Mg₃GeO (Pm3̄m, cubic) by ML-HSE → birefringence 0.000
NaTlAg2Br4 (P2/m) by ML-r2SCAN+rVV10 → cohesive energy 2.84 eV/atom
Mn₃PtO₈ (R3̄m, rhombohedral) by ML-r2SCAN+rVV10 → hydrostatic bulk modulus 55 GPa
Ca6Ge2NF (Fm-3m) by ML-HSE → electronic polarisability 38.8 Å³ per formula unit